These calculated values have been blurred a little, so none is exact

Calculations on a Si dopant on an As site paired with a S dopant on an As site in zinc blende GaAs in F-43m with approximate HSE06 yield a binding energy (positive if they attract) (S_As(+1) + Si_As(-1) → S_As–Si_As(0)) of 0.18 eV.

With approximate HSE06, we obtain for a Zr dopant on a Ga site paired with a F dopant on an O site in monoclinic Ga2O3 a binding energy (positive if they attract) (F_O(+1) + Zr_Ga(+1) → F_O–Zr_Ga(+2)) of -0.29 eV.

With approximate HSE06, we obtain for a Si dopant on a Hf site paired with a C dopant on an O site in ordered Hf0.5Zr0.5O2 in Pc (modeled as an ordered alloy) (remark: the host may rearrange around C_O–Si_Hf(+6); C_O–Si_Hf(+6) may not be converged; the host may rearrange around C_O(+6); C_O(+6) may not be converged) a binding energy (positive if they attract) (C_O(+6) + Si_Hf(0) → C_O–Si_Hf(+6)) of 2.56 eV.

Calculations on a substitutional P impurity paired with a substitutional C impurity in Si-I with approximate HSE06 yield a binding energy (positive if they attract) (between neutral defects) of -0.24 eV.